compound & symmetry & system & method & formation energy [eV] \\
\hline
ZnGa2HgAs2O2 & Cm & neutral O vacancy, O-rich & ML-r²SCAN & 2.85 \\
Ga2Au9Cu3 & C2/c & neutral Cu vacancy, Cu-rich & ML-r²SCAN & 0.35 \\
Al₄CuMoNa₂O₁₂ & Immm & V_O⁰ defect, O-rich & ML-r²SCAN & 0.28 \\
LaSr₄SbTe₂O₂ & R3m & V_O⁰ defect, O-rich & ML-r2SCAN+rVV10 & 6.78 \\
MnMgB₄ & Pbam & V_Mn⁰ defect, Mn-rich & ML-r²SCAN & 3.10 \\
SrMg(SO4)2 & R-3 & neutral Mg vacancy, Mg-rich & ML-r²SCAN & 10.99 \\
TiSc₃Na₃S₈ & R3̄m & V_S⁰ defect, S-rich & ML-r2SCAN+rVV10 & 3.69 \\
Ni₂CO₄ & Fd3̄m & V_C⁰ defect, C-rich & ML-r2SCAN+U & 6.54 \\
AlMgBa & P6₃/mmc & V_Al⁰ defect, Al-rich & ML-r²SCAN & 0.85 \\
Mg₃H₂O₂ & R3̄m & V_Mg⁰ defect, Mg-rich & ML-r²SCAN & 5.81 \\
TaTlLi₂S₄ & I4̄2m & V_S⁰ defect, S-rich & ML-r²SCAN & 3.80 \\
CuMoC2 & Pmm2 & neutral C vacancy, C-rich & ML-r²SCAN & 0.20 \\
ScAgO₂ & R3̄m & V_O⁰ defect, O-rich & ML-r²SCAN & 4.73 \\
Ba6Cd2Bi5Br & I-4 & neutral Cd vacancy, Cd-rich & ML-r2SCAN+rVV10 & 1.35 \\
AgTmKO₂ & Pc & V_O⁰ defect, O-rich & ML-r²SCAN & 5.88 \\
Y2Ti4O11 & C2/c & neutral Y vacancy, Y-rich & ML-r²SCAN & 14.09 \\
SnNi₆Zr & P4/mmm & V_Sn⁰ defect, Sn-rich & ML-r²SCAN & 2.89 \\
RbSb & P2₁2₁2₁ & V_Rb⁰ defect, Rb-rich & ML-r²SCAN & 1.75 \\
Co₄FeTa & P3m1 & V_Fe⁰ defect, Fe-rich & ML-r²SCAN & 1.86 \\
C₁₁H₆O₄ & P1̄ & V_O⁰ defect, O-rich & ML-r²SCAN & 2.79 \\
CaYMg46Zn3Cr3 & Cmmm & neutral Y vacancy, Y-rich & ML-r²SCAN & 2.39 \\
SrF₂As₂ & I4/mmm & V_Sr⁰ defect, Sr-rich & ML-r²SCAN & 6.29 \\
SnCo₃Hf₂Sb₆O₂₄ & P2₁/m & V_O⁰ defect, O-rich & ML-r2SCAN+U & 3.11 \\
Sn₃AgSr₂ & Cm & V_Sn⁰ defect, Sn-rich & ML-r²SCAN & 0.71 \\
Ni₅Co₂Ta₉S₂₆ & P6̄m2 & V_Ta⁰ defect, Ta-rich & ML-r2SCAN+rVV10 & 5.77 \\
FeLiSb₂O₇ & C222₁ & V_O⁰ defect, O-rich & ML-r2SCAN+U & 3.09 \\
Co₄Mg₄Si₇Ge₂ & P2/m & V_Co⁰ defect, Co-rich & ML-r²SCAN & 1.74 \\
MnTaSrGe & Immm & V_Sr⁰ defect, Sr-rich & ML-r²SCAN & 2.28 \\
AlLaS₃ & P2₁/c & V_S⁰ defect, S-rich & ML-r2SCAN+rVV10 & 3.59 \\
Sr5Sb3F & I4/mcm & neutral F vacancy, F-rich & ML-r2SCAN+rVV10 & 6.37 \\
ScGe₃ & Pm3̄m & V_Ge⁰ defect, Ge-rich & ML-r²SCAN & -0.50 \\
ordered AlSb₀.₅As₀.₅ & I4̄2d & V_As⁰ defect, As-rich & ML-r2SCAN+rVV10 & 4.35 \\